# Machine-learning estimates for known or invented materials (not simulated directly)

Fr2AgScF6 (Fm-3m), (331) surface, from the bulk band edges by ML-r²SCAN -> IP 5.81 eV
titania (TiO2) (P42/mbc), (110)-oriented surface, from the bulk band edges by ML-HSE06 -> IP 8.35 eV
Bi2CaSr2Cs6O5 (P1), (100)-oriented surface, from the bulk band edges by ML-HSE06 -> IP 2.07 eV
PrSiP3 (Pna21), (100) surface, from the bulk band edges by ML-HSE06 (remark: 4f levels left out) -> IP 4.87 eV